{"compound": "amorphous Si74Y26 oxynitride with 34% N", "method": "ML-DFT (r2SCAN)", "remark": "a learned potential made the glass", "formation energy per atom [eV atom⁻¹]": -2.44}
{"compound": "Cs2Sc6Te9", "space_group": "P-62m", "method": "ML-hybrid DFT (HSE06)", "predicted bandgap [eV]": 0.00}
{"compound": "(2-1-11)-oriented YScZr2P4 surface", "space_group": "P-31m", "method": "ML-DFT (r2SCAN)", "surface formation energy [J/m²]": 1.03}
{"compound": "a-Ni0.92Ta0.08 (3.365 g/cc)", "method": "ML-r2SCAN+rVV10", "remark": "a learned potential made the glass", "formation energy per atom [eV atom⁻¹]": 0.31}
{"compound": "ZnAlPS", "space_group": "Pmc21", "method": "ML-r2SCAN+rVV10", "remark": "without LO-TO splitting", "highest optical phonon frequency at Γ [1/cm]": 467}
{"compound": "rhombohedral NaBiO3(0001) grown on cubic K3AuO(100), lattice match 2", "method": "ML-r2SCAN+rVV10 with HSE06 band edges", "valence-band edge of the film above that of the substrate [eV]": -2.85}
{"compound": "BeRe on amorphous SiO2", "method": "ML-DFT (r2SCAN)", "remark": "a learned potential made the glass; this method failed a lab check", "effective work function (EWF) [eV]": 3.98}
{"compound": "a-Y0.6Pr0.4O1.5/GaN interface", "method": "ML-r2SCAN with hybrid band edges", "remark": "a learned potential made the glass; this method failed a lab check; 4f levels left out", "conduction-edge offset (insulator minus the semiconductor) [eV]": 1.43}
{"compound": "HfGeO4(112) covered by Pt(111)", "method": "ML-r2SCAN+rVV10 with HSE06 band edges", "Schottky barrier height for electrons [eV]": 3.37}
{"compound": "Ce3TlO", "space_group": "Pm-3m", "method": "ML-r2SCAN+rVV10", "bulk modulus B0 [GPa]": 69}
{"compound": "NaGe(Si2O4)F·H2O", "space_group": "P-1", "method": "ML-hybrid DFT (HSE06)", "predicted bandgap [eV]": 6.09}
{"compound": "Pr2NbO4(AsO4)", "space_group": "I-4m2", "system": "(001) face", "method": "ML-DFT (r2SCAN)", "remark": "4f levels left out", "ionization potential [eV]": 7.42}
{"compound": "B-terminated TiB2(0001) covered by Zn(0001)", "method": "ML-r2SCAN+rVV10", "remark": "this method failed a lab check", "interfacial cleavage energy [J/m²]": 2.42}
{"compound": "Ba3La9P2Au10", "space_group": "C2/m", "method": "ML-r2SCAN+rVV10", "ħω_p [eV]": 2.04}
{"compound": "Eu4SnP", "space_group": "I4/mmm", "method": "ML-r2SCAN+rVV10", "average linear thermal expansivity at T = 300 K [10⁻⁶/K]": 14.0}
{"compound": "(110)-oriented Ni3PtAl4 surface", "space_group": "P4/mmm", "method": "ML-DFT (r2SCAN)", "r2SCAN-calculated adsorption energy E_ads for CO [eV]": -1.38}
{"compound": "Ti3Pt/CdSe(0001)", "method": "ML-r2SCAN with HSE06 band edges", "remark": "this method failed a lab check", "Schottky barrier height for electrons [eV]": -0.52}
{"compound": "trigonal SrZn2P2(10-11) grown on monoclinic TaON(100)", "method": "ML-r2SCAN+rVV10 with HSE06 band edges", "valence-band edge of the film above that of the substrate [eV]": 2.79}
{"compound": "rhombohedral RbHoS2(0001) on rhombohedral RbNdS2(0001)", "method": "ML-r2SCAN+rVV10", "remark": "this method failed a lab check", "work of separation (WoS) [J/m²]": 1.29}
{"compound": "Sr3Ag2Au2Si4", "space_group": "Immm", "method": "ML-DFT (r2SCAN)", "ħω_p [eV]": 3.82}
{"compound": "InGaAs (In fraction 0.5625)/InAsP (P fraction 0.125), pseudomorphic on In0.125Ga0.875As(001)", "method": "ML-HSE06 + SOC", "remark": "this method failed a lab check", "valence-band edge of the first layer above that of the second layer [eV]": -0.08}
{"compound": "(211)-oriented La2Cu2In surface", "space_group": "P4/mbm", "method": "ML-DFT (r2SCAN)", "surface formation energy [J/m²]": 0.94}
{"compound": "Na3PuF6", "space_group": "P21/c", "system": "sodium–plutonium anti-site defect pair, charge: 0", "method": "ML-r2SCAN+U", "energy required to interchange two atoms on nearby lattice sites [eV]": 1.04}
{"compound": "melt-quenched amorphous Ge0.15Si0.15Se0.7", "method": "ML-r2SCAN+rVV10", "remark": "a learned potential made the glass", "mass density (ρ) [g/cm3]": 3.70}
{"compound": "trigonal Er2O2Se(0001) grown on hexagonal MoTe2(0001)", "method": "ML-r2SCAN+rVV10 with HSE06 band edges", "remark": "4f levels left out", "valence-band edge of the film above that of the substrate [eV]": 0.37}
{"compound": "Al0.0625Ga0.9375As0.5Sb0.5/InAlP (In fraction 0.875), pseudomorphic on GaAs(001)", "method": "ML-HSE06 + SOC", "remark": "this method failed a lab check", "conduction-band edge of the second layer above that of the first layer [eV]": -0.19}
{"compound": "LaZnAsO", "space_group": "R-3m", "method": "ML-DFT (r2SCAN)", "remark": "without LO-TO splitting", "highest optical phonon frequency at Γ [1/cm]": 396}
{"compound": "Im-3m Cr(100) on P4/mmm MnAl(001)", "method": "ML-r2SCAN+rVV10", "remark": "this method failed a lab check", "work of separation (WoS) [J/m²]": 3.47}
{"compound": "a-Mg0.6Hf0.4O1.4/WS2 monolayer interface", "method": "ML-r2SCAN with hybrid band edges", "remark": "a learned potential made the glass; this method failed a lab check", "conduction-edge offset (insulator minus the semiconductor) [eV]": 2.64}
{"compound": "BeCu2As2", "space_group": "I4/mmm", "method": "ML-DFT (r2SCAN)", "electron-phonon resistivity at 300 K [uOhm cm]": 25.8}
{"compound": "monoclinic Al2O3(100) grown on trigonal Sm2O2S(01-11)", "method": "ML-r2SCAN+rVV10 with HSE06 band edges", "remark": "4f levels left out", "valence-band edge of the film above that of the substrate [eV]": -1.56}
{"compound": "Nb3Ni14Ge3B2", "space_group": "F-43m", "method": "ML-DFT (r2SCAN)", "ħω_p [eV]": 1.98}